Learned estimates of DFT results for materials that may not exist.

ScCu2Ga on Si(111) was studied in ML-r2SCAN with HSE06 band edges (remark: this method failed a lab check), where its electron barrier equals 0.2 eV. The (001) surface of parkerite-type Rh₃Bi₂Se₂ was studied in ML-r2SCAN, where its work function equals 4.5 eV.